Rough figures, taken from calculations and perturbed at random

The Ba_Hf-V_O pair in monoclinic HfO2 (space group P21/c) was studied in approximate HSE06 (remark: at or just beyond a band edge in HSE06), where its -3/-4 ionization level above the VBM equals 5.62 eV.